Estimated by a model fitted to DFT

baddeleyite-type HfO2, Ag on Hf's site next to Ca on Hf's site / ML-estimated HSE06 / binding energy (positive if they attract) (Ag_Hf(-1) + Ca_Hf(0) → Ag_Hf–Ca_Hf(-1)) 1.07 eV